Machine-learning estimates, not calculations

Calculations on a Cr atom at an interstitial site beside Cl at a S site in 2H-MoS2 with ML-predicted HSE06 yield a charge-neutral pair binding energy of 0.53 eV. With ML-estimated HSE06, we obtain for As occupying one O site and the Li_i defect side by side in monoclinic HfO2 a binding energy for E_F pinned at the host's own trapped hole's level of -0.97 eV. With ML-HSE06, we obtain for Y on Ga's site next to interstitial Mn in wurtzite GaN a complex binding energy, Y_Ga(0) + Mn_i(0) → Y_Ga–Mn_i(0) of 0.25 eV. Calculations on a complex of Li at a Ga site and an extra, interstitial Cl atom in β-Ga2O3 in C2/m with ML-predicted HSE06 yield a pair binding energy at total charge -1 of 1.97 eV. With ML-HSE06, we obtain for a complex of substitutional Na on the Al site and substitutional Si on the Al site at nearest-neighbour separation in corundum (Al2O3) an energy lowering upon pairing, Na_Al(+1) + Si_Al(+1) → Na_Al–Si_Al(+2) of 0.16 eV. Calculations on the As_Zr-Cl_O complex in monoclinic ZrO2 with surrogate HSE06 yield a binding energy (positive if they attract) (As_Zr(-3) + Cl_O(-1) → As_Zr–Cl_O(-4)) of 1.33 eV. With ML-predicted HSE06 hybrid DFT, we obtain for interstitial Cu next to interstitial vanadium (V, which isn't a vacancy) in diamond cubic Si in Fd-3m a binding energy (positive if they attract) (Cu_i(+1) + vanadium_i(+1) → Cu_i–vanadium_i(+2)) of 0.09 eV. With surrogate HSE06, we obtain for the Ca_W-P_S pair in tungstenite (WS2) in P63/mmc a binding energy, neutral complex from neutral partners of 0.89 eV.